Tb5Fe10Si4C in P4/mmm, no. 123 / ML-r²SCAN (remark: 4f levels left out) / predicted band gap 0.00 eV